Crystal	Space group	System	Theory	Remark	Result
BaMg6O(PO4)4	R-3m	-	ML-r2SCAN	-	mean electron effective mass 0.50 m_e
monoclinic SiHg2C12F18	P2_1, No. 4	-	ML-r2SCAN	-	formation energy -1.30 eV/atom
tetragonal SmSF(001)/rock-salt LiF(100) stack	-	-	ML-r²SCAN+rVV10	this method failed a lab check	work of separation 0.29 J/m²
ScPt/Ge(111)	-	-	ML-r²SCAN with HSE06 band edges	this method failed a lab check	electron barrier 0.35 eV
Zr4Mn2Zn7Ga2	C2/m	-	ML-r²SCAN, quasi-harmonic to first order	-	mean linear thermal expansion at 300 K by r2SCAN 12.9 10⁻⁶/K
orthorhombic CuCs2P	Cmcm, No. 63	-	ML-r²SCAN+rVV10	-	static dielectric constant 12.0
Nb(100)/ML α-In2Se3 (octahedral In down) junction	-	-	ML-r²SCAN+rVV10 with HSE06 band edges	this method failed a lab check	electron barrier 0.08 eV
CaAg/GaN(0001)	-	-	ML-r2SCAN	-	interface energy 0.95 J/m²
orthorhombic Lu2PbTe4	Pmmn, No. 59	-	ML-r²SCAN+rVV10	without LO-TO splitting	highest zone-center phonon frequency 152 cm-1
monoclinic Au9Pd3Bi4Sr2	Cm, No. 8	-	ML-PBEsol	-	predicted band gap 0.00 eV
tetragonal ThCr2BaO8	I-4m2, No. 119	-	ML-HSE06	-	predicted band gap 2.06 eV
SeAu2	P-3m1	(01-12) surface	ML-r2SCAN	-	work function 5.23 eV
amorphous SiO2/HfO2 with an oxide layer of 50% Mg and 50% In	-	-	ML-r2SCAN	a learned potential made the glass; this method failed a lab check; the HfO2 is largely crystalline	threshold shift -0.264 V
a-(Al2O3)0.562(GeO2)0.438	-	-	ML-r2SCAN	a learned potential made the glass	formation energy -2.80 eV/atom
InMo3S3	P63/m	In migration by the interstitial mechanism, path: the easiest	ML-r²SCAN on a learned potential's paths	-	migration barrier 0.41 eV
tetragonal CdBaOTe	I-4m2, No. 119	-	ML-HSE06	-	predicted band gap 2.21 eV
Ca3AsCl3	Pm-3m	Se on As's site	ML-r²SCAN+rVV10 with HSE06 band edges	further charges may be stable	transition level above valence band (+1/0) 2.67 eV
amorphous Zn51Ga21Sr16Sn12 oxide	-	-	ML-r²SCAN+rVV10	a learned potential made the glass	Young's modulus 89 GPa
La0.5Bi0.5Al0.25Sc0.75O3/NaSbO3 heterojunction on K0.5Ag0.5Ta0.75Sb0.25O3(001)	-	-	an ML model of a dielectric-dependent hybrid+SOC	this method failed a lab check	hole barrier from the first layer into the second 1.42 eV
trigonal Os2Re6HfTbLu2	P3m1, No. 156	(10-10) surface	ML-PBEsol	-	surface energy 2.62 J/m2
Cr(100)/ML HfSe2 junction	-	-	ML-r²SCAN+rVV10	-	unrelaxed work of separation 2.44 J/m²
rhombohedral Cu2Si3Ir5O16	R3m, No. 160	-	ML-r2SCAN	-	shear modulus 76 GPa
Cr3SbTe2	C2/c	-	ML-r²SCAN+rVV10	-	predicted band gap 0.00 eV
Ba2Mg16In	R3m	-	ML-r2SCAN	-	phonon-limited resistivity at 300 K 37.8 μΩ cm